## Zr3InAs [I4/mmm]
ML-r2SCAN+rVV10 results
formation energy: -0.75 eV per atom